Machine-learning estimates, not calculations

Q: What does ML-HSE06 give for Cu on Ga's site next to Ta on Ga's site in β-Ga2O3?
A: The charge-neutral pair binding energy is 4.53 eV.